# Values estimated by a neural network for known or invented materials (not first-principles results)

H20 Mn1 Se4 Te2 Ti4 (C2/c), neutral Ti-site vacancy, titanium-rich environment by ML-r²SCAN+rVV10 -> defect formation energy 3.41 eV
Mn1 Ru2 Sc1 (P4/mmm) by ML-r2SCAN -> modulus of rigidity (G) 87 GPa
Au1 F4 Hg1 (P2/m) by ML-r²SCAN+U -> effective mass of a hole (m*h) 3.6 m₀
Ba0.5Sr0.5Hf0.5Ti0.5O3/K0.5Na0.5Ta0.75Nb0.25O3 on LaScO3(001) by an ML model of a dielectric-dependent hybrid + spin-orbit coupling (remark: this method failed a lab check) -> conduction band offset ΔEc (positive if lower in Ba0.5Sr0.5Hf0.5Ti0.5O3) -0.82 eV
La3AlV2Ga2O14 (C2/c), (100) surface by ML-r2SCAN -> ionisation energy 6.60 eV
BaSi2O2N2 (Pbcn), P on Si's site by ML-r²SCAN with HSE06 band edges (remark: further charges may be stable) -> (0/-) thermodynamic transition level above the valence band edge 4.50 eV
alpha-MgSO4 by ML-r2SCAN -> predicted Eg 6.65 eV
Ca2 Ga3 Mn1 Ni3 O1 (Cmmm) by ML-r2SCAN -> bare plasma frequency ωpl 2.95 eV
(001)-oriented Ag1 Ca2 Ge6 Pt1 Ru6 surface (C2/m) by ML-r²SCAN+rVV10 -> work function 3.61 eV
Pnma LaFeO3(110) on Fm-3m Tl2PtCl6(111) by ML-r²SCAN+rVV10 (remark: this method failed a lab check) -> W_sep 0.56 J/m²
N2 O6 Sr1 (Pa-3), neutral N-site vacancy, nitrogen-rich environment by ML-r2SCAN -> defect formation energy 2.95 eV
LaCu2(10-11)/Bi2In4S9(001) interface by ML-r²SCAN+rVV10 with HSE06 band edges (remark: this method failed a lab check) -> Ec − EF at the interface 0.27 eV
Sc4 Te3 (Cmmm) by ML-r2SCAN -> bulk modulus B0 62 GPa
KFeBr4 (Pnna) by ML-r²SCAN+U+rVV10 and HSE06 -> electronic dielectric constant 3.19
As2 Cd3 O8 (P21/c), In dopant on a Cd site by ML-r²SCAN with HSE06 band edges (remark: further charges may be stable) -> (+/0) thermodynamic transition level above the valence band edge 3.47 eV
Fe3 Zn1 (Pm-3m) by ML-PBEsol + spin-orbit coupling -> ρ(300 K) 13.4 uOhm cm
amorphous Mg49Al35Si16 oxide by an ML model of a learned potential -> mass density 2.81 g/cm^3
a-HfO2-Ta2O5-Al2O3 (molar ratio 75:23.8:1.2) by ML-r²SCAN with HSE06's shift (remark: a learned potential made the glass; this method failed a lab check) -> predicted Tauc optical gap 4.90 eV
crystalline Ir3Zn on amorphous ZrO2 by ML-r2SCAN (remark: a learned potential made the glass; this method failed a lab check) -> effective workfunction Φ_eff 4.79 eV
CrNiC2 (Amm2), (100) surface by ML-r2SCAN -> work function 4.51 eV
LuSc3O6 (Ia-3), (110) surface, from the bulk band edges by ML-HSE06 -> ionisation energy 6.48 eV
amorphous Mo58Si23Al19 oxide by ML-r²SCAN+rVV10 (remark: a learned potential made the glass) -> modulus of elasticity 47.9 GPa
film of VIr3 on Si(100), with Sn segregated at the interface by ML-r²SCAN with HSE06 band edges (remark: this method failed a lab check) -> Ec − EF at the interface 0.63 eV
VC(001) (rock salt type)–NiAl(110) interface by ML-r²SCAN+rVV10 (remark: this method failed a lab check) -> W_sep 2.21 J/m²